Approximate values from a learned model for real and hypothetical materials (not calculations).

Q: What does ML-DFT (r2SCAN) give for the neutral yttrium vacancy in Y4AgHg3 in P63/mmc, No. 194 (μ_Y at the Y-rich limit)?
A: The E_f is 1.73 eV.

Q: What does ML-DFT (r2SCAN) give for a neutral Pt vacancy in V2Rh3Pt3 in P-6m2 (Pt-rich)?
A: The E_f is 2.02 eV.

Task: estimate the ML-DFT (r2SCAN) result for the neutral oxygen vacancy in Al3RuO6 in P2, No. 3 (μ_O at the O-rich limit).
Answer: E_f 5.04 eV

Q: What does ML-DFT (r2SCAN) give for a neutral Pt vacancy in Ni3Pt2 in P-1 (Pt-rich)?
A: The E_f is 1.59 eV.

Q: What does ML-DFT (r2SCAN) give for the neutral carbon vacancy in chromium titanium aluminum carbide in P63/mmc, No. 194 (μ_C at the C-rich limit)?
A: The E_f is 1.40 eV.

Q: What does ML-DFT (PBEsol) give for a neutral Al vacancy in La2Ag5Al5 in Pmmm (Al-rich)?
A: The E_f is 1.50 eV.

Task: estimate the ML-DFT (r2SCAN) result for a neutral Se vacancy in Cu5Se4 in I4/m (Se-rich).
Answer: E_f 1.55 eV

Task: estimate the ML-DFT (r2SCAN) result for a neutral O vacancy in NaCu3HfSnO6 in C2 (O-rich).
Answer: E_f 4.25 eV

Task: estimate the ML-r2SCAN+rVV10 result for the neutral antimony vacancy in Cs4GeSb2Te in I-42m, No. 121 (μ_Sb at the Sb-rich limit).
Answer: E_f 1.76 eV

Task: estimate the ML-r2SCAN+rVV10 result for a neutral K vacancy in K2MgNp2S6 in C2/m (K-rich).
Answer: E_f 3.62 eV

Q: What does ML-r2SCAN+U give for the neutral oxygen vacancy in BaCaZn2O6 in Pnma, No. 62 (μ_O at the O-rich limit)?
A: The E_f is -0.24 eV.

Task: estimate the ML-r2SCAN+rVV10 result for the neutral silicon vacancy in Y5Si2Bi2 in Cmce, No. 64 (μ_Si at the Si-rich limit).
Answer: E_f 3.20 eV

Q: What does ML-DFT (r2SCAN) give for the neutral gold vacancy in MnAu12In3 in P4/mmm, No. 123 (μ_Au at the Au-rich limit)?
A: The E_f is 0.24 eV.

Task: estimate the ML-r2SCAN+rVV10 result for a neutral Se vacancy in Ho6Mg4Hg10Se23 in C2/m (Se-rich).
Answer: E_f 1.24 eV

Task: estimate the ML-r2SCAN+rVV10 result for the neutral bismuth vacancy in Bi4P2Te3 in R-3m, No. 166 (μ_Bi at the Bi-rich limit).
Answer: E_f 1.58 eV

Q: What does ML-DFT (r2SCAN) give for the neutral cobalt vacancy in CoNi2InC in P4/mmm, No. 123 (μ_Co at the Co-rich limit)?
A: The E_f is 0.73 eV.